Task: estimate the ML-r²SCAN result for monoclinic erbium pentaphosphate(010) surface (from the bulk band edges) (remark: 4f levels left out).
Answer: ionization energy 9.89 eV